crystal & space group & theory & highest infrared-active longitudinal optical mode frequency [cm⁻¹] \\
\hline
GeSiB5 & Cm & ML-DFT (r2SCAN) & 1024 \\
Zn5Ga2Sn3Te2As5P3 & P-1 & ML-DFT (r2SCAN) & 363 \\
scandium indium gallium oxide (ScIn2Ga3O9) & P6_3cm, No. 185 & ML-DFT (r2SCAN) & 733 \\
K3Ag3Pb2Cl10 & P321 & ML-r2SCAN+rVV10 and r2SCAN & 243 \\
Ba2HgZn2Se5 & I-4m2 & ML-r2SCAN+rVV10 and r2SCAN & 239 \\
europium molybdenum oxide (EuMo2O4) & Pmmn, No. 59 & ML-r2SCAN+U and HSE06 & 660 \\
In4As2Se3 & P6_3, No. 173 & ML-r2SCAN+rVV10 and r2SCAN & 253 \\
Zn2Al6MgSe9S3 & P-1, No. 2 & ML-r2SCAN+rVV10 and r2SCAN & 480 \\